Neural-network predictions for known or invented materials (not simulated directly)

When BeSiAs2 (I-42d) is calculated with ML-r²SCANh, the total (electronic + ionic) dielectric constant is 10.0.
When the (10-10) surface of Ti3Fe8Al (P3m1) is calculated with ML-DFT-r2SCAN, the work function is 4.05 eV.
We ran ML-r²SCAN+D3 on amorphous As50Ge9Te36S5 (remark: a learned potential made the glass) and found that its formation energy E_f is 0.09 eV atom⁻¹.
We ran ML-DFT-r2SCAN on PdFe2MnN (Imm2) and found that its resistivity ρ at 300 K is 39.9 μΩ cm.
When La0.5Bi0.5ScO3/NaSbO3 on Sr0.5Pb0.5SnO3(001) is calculated with an ML model of a dielectric-dependent hybrid with spin–orbit coupling (remark: this method failed a lab check), the barrier height for holes going from La0.5Bi0.5ScO3 to NaSbO3 is 1.16 eV.
We ran ML-r²SCAN with HSE06's shift on amorphous Ba81Bi19 oxide (remark: a learned potential made the glass; this method failed a lab check) and found that its estimated Tauc gap is 3.09 eV.
We ran ML-r²SCAN+U on CrGaF6 (P-1) and found that its average electron effective mass is 3.0 m_0.
We ran ML-r²SCAN+rVV10 on LiCaMgAl2SbTe4 (P1) (at 300 K) and found that its lattice contribution to thermal conductivity in the isotopically pure limit is 3.5 W/(m·K).